Task: estimate the ML-r2SCAN+rVV10 result for the ζ-Fe2N-type Mo2C(101)/Ce(001) interface (remark: this method failed a lab check).
Answer: work of separation 3.77 J m⁻²

Task: estimate the ML-r2SCAN result for RbPTeO5 (P-1).
Answer: estimated bandgap energy 4.43 eV

Task: estimate the ML-r2SCAN+rVV10 result for a tetragonal Ta3B2(111)/tetragonal Ti2N(110) junction (remark: this method failed a lab check).
Answer: work of separation 4.65 J m⁻²

Task: estimate the ML-r2SCAN result for glassy Co0.82Si0.18 (remark: a learned potential made the glass).
Answer: ρ 8.10 g/cc

Q: What does ML-r2SCAN+rVV10 with HSE06 band edges give for C2/m Pt3Si(110) on P42/mnm GeO2(101) (remark: this method failed a lab check)?
A: The Schottky barrier height for electrons is 0.89 eV.

Task: estimate the ML-r2SCAN+rVV10 with HSE06 band edges result for Sb at the Te position (SbTe) in BiSnTe3 (R-3, #148) (in the growth that favours it most) (remark: further charges may be stable).
Answer: formation energy for EF in the middle of the band gap 0.44 eV

Q: What does ML-r2SCAN give for ordered Mg0.25Hg0.25Zn0.5Se (I-42m, #121)?
A: The ion-clamped dielectric constant (r²SCAN) is 6.51.

Task: estimate the ML-r2SCAN+rVV10 with HSE06 band edges result for a Td-MoTe2 contact to single-layer BiOBr (remark: this method failed a lab check).
Answer: Schottky barrier height for electrons -0.11 eV

Q: What does ML-r2SCAN+rVV10 give for glassy Na0.83Zn0.05Sb0.12 (remark: a learned potential made the glass)?
A: The ρ is 2.92 g/cc.

Q: What does ML-r2SCAN give for CoPt3Cu4 (C2/m, #12)?
A: The ΔHf is -0.11 eV per atom.

Q: What does ML-HSE06 give for the (102) surface of Y2MoO7 (P21/c) (from the bulk band edges)?
A: The VBM depth below vacuum is 7.77 eV.

Q: What does ML-r2SCAN+rVV10 with HSE06 band edges give for the X1 oxyorthosilicate-type La2SiO5(100)/CuPd(110) interface?
A: The Schottky barrier height for electrons is 3.20 eV.